# Output of a DFT surrogate for real and hypothetical materials (not simulated directly)

When a HfAl3/AlN(000-1) stack is calculated with ML-r2SCAN with HSE06 band edges (remark: this method failed a lab check), the n-type Schottky barrier height is 2.0 eV. When an AuSn/InGaP2(001) stack is calculated with ML-r2SCAN with HSE06 band edges (remark: this method failed a lab check), the n-type Schottky barrier height is 1.0 eV. We ran ML-r2SCAN with HSE06 band edges on a CuAl2/Ge(111) stack (remark: this method failed a lab check) and found that its n-type Schottky barrier height is 0.6 eV. When a PtGe2/4H-SiC(000-1) stack is calculated with ML-r2SCAN with HSE06 band edges (remark: this method failed a lab check), the n-type Schottky barrier height is 1.3 eV. When a MoN/6H-SiC(0001) stack is calculated with ML-r2SCAN with HSE06 band edges (remark: this method failed a lab check), the n-type Schottky barrier height is 1.1 eV. When an YSe/SiGe(110) stack is calculated with ML-r2SCAN with HSE06 band edges (remark: this method failed a lab check), the n-type Schottky barrier height is 0.9 eV. We ran ML-r2SCAN with HSE06 band edges on an YPt2/N-terminated diamond(111) stack (remark: this method failed a lab check) and found that its n-type Schottky barrier height is 1.4 eV. When a Nb5Si3/InGaAs2(001) stack is calculated with ML-r2SCAN with HSE06 band edges (remark: this method failed a lab check), the n-type Schottky barrier height is -0.1 eV. We ran ML-r2SCAN with HSE06 band edges on an Y3Ge5/GaN(000-1) stack (remark: this method failed a lab check) and found that its n-type Schottky barrier height is 0.5 eV. When a ScCu/AlGaN2(000-1) stack is calculated with ML-r2SCAN with HSE06 band edges (remark: this method failed a lab check), the n-type Schottky barrier height is 1.2 eV. When a Cr3Ga/β-Ga2O3(-201) stack is calculated with ML-r2SCAN with HSE06 band edges (remark: this method failed a lab check), the n-type Schottky barrier height is 0.4 eV. We ran ML-r2SCAN with HSE06 band edges on a Sc3Si5/GaAs(110) stack (remark: this method failed a lab check) and found that its n-type Schottky barrier height is 0.5 eV. When a NbNi3/Ga2AsSb(001) stack is calculated with ML-r2SCAN with HSE06 band edges (remark: this method failed a lab check), the n-type Schottky barrier height is 0.1 eV. We ran ML-r2SCAN with HSE06 band edges on an OsB2/c-BN(001) stack (remark: this method failed a lab check) and found that its n-type Schottky barrier height is 2.9 eV. When a BaSi6/ZnTe(001) stack is calculated with ML-r2SCAN with HSE06 band edges (remark: this method failed a lab check), the n-type Schottky barrier height is 0.8 eV. When a CaAl2/InAlAs2(110) stack is calculated with ML-r2SCAN with HSE06 band edges (remark: this method failed a lab check), the n-type Schottky barrier height is 0.3 eV. When a HfPt3/β-Ga2O3(010) stack is calculated with ML-r2SCAN with HSE06 band edges (remark: this method failed a lab check), the n-type Schottky barrier height is 0.6 eV. We ran ML-r2SCAN with HSE06 band edges on a PtSn/AlGaN2(000-1) stack (remark: this method failed a lab check) and found that its n-type Schottky barrier height is 2.6 eV. We ran ML-r2SCAN with HSE06 band edges on a PdCu3/InAlAs2(001) stack (remark: this method failed a lab check) and found that its n-type Schottky barrier height is 0.6 eV. We ran ML-r2SCAN with HSE06 band edges on a TiNi/AlGaSb2(001) stack (remark: this method failed a lab check) and found that its n-type Schottky barrier height is 0.4 eV. We ran ML-r2SCAN with HSE06 band edges on a HfRu/SiGe(001) stack (remark: this method failed a lab check) and found that its n-type Schottky barrier height is 0.6 eV. We ran ML-r2SCAN with HSE06 band edges on a HfH2/GaSb(110) stack (remark: this method failed a lab check) and found that its n-type Schottky barrier height is 0.3 eV. We ran ML-r2SCAN with HSE06 band edges on a Ni3Sn4/diamond(001) stack (remark: this method failed a lab check) and found that its n-type Schottky barrier height is 4.6 eV. We ran ML-r2SCAN with HSE06 band edges on Ru2B3 on GaP(001) (remark: this method failed a lab check) and found that its n-type Schottky barrier height is 1.2 eV. When Ni3Si on H-terminated diamond(001) is calculated with ML-r2SCAN with HSE06 band edges (remark: this method failed a lab check), the n-type Schottky barrier height is 4.9 eV. We ran ML-r2SCAN with HSE06 band edges on a LaOs2/Si(111) stack, with interfacial P (remark: this method failed a lab check) and found that its n-type Schottky barrier height is 0.4 eV. When a Ta2Si/GaN(000-1) stack is calculated with ML-r2SCAN with HSE06 band edges (remark: this method failed a lab check), the n-type Schottky barrier height is 0.4 eV. We ran ML-r2SCAN with HSE06 band edges on a CoSn2/CdSe(10-10) stack (remark: this method failed a lab check) and found that its n-type Schottky barrier height is 0.0 eV. When ScNi2 on InAlP2(001) is calculated with ML-r2SCAN with HSE06 band edges (remark: this method failed a lab check), the n-type Schottky barrier height is 0.8 eV. When a TiCu2Al/ZnO(10-10) stack is calculated with ML-r2SCAN with HSE06 band edges (remark: this method failed a lab check), the n-type Schottky barrier height is -0.2 eV. We ran ML-r2SCAN with HSE06 band edges on NbRh3 on InGaP2(110) (remark: this method failed a lab check) and found that its n-type Schottky barrier height is 0.8 eV. We ran ML-r2SCAN with HSE06 band edges on a GdB6/Si(110) stack, with interfacial In (remark: this method failed a lab check; 4f levels left out) and found that its n-type Schottky barrier height is 0.5 eV.